Machine-learning estimates, not calculations

silicon carbide in #216, interstitial Cd (Cd_i) diffusion, 3C, q=0; estimated HSE06 hybrid DFT; migration barrier 1.62 eV
GaN in P63mc, Mn migration by the interstitial mechanism, wurtzite, charge +1; estimated r2SCAN meta-GGA; migration barrier 1.22 eV
titanium dioxide in #136, interstitial Ba (Ba_i) diffusion, rutile, q=+2; surrogate r2SCAN meta-GGA; migration barrier 1.83 eV
zinc selenide, migration of the C_Se–V_Se pair, q=+2; ML-estimated r2SCAN meta-GGA; migration barrier 1.72 eV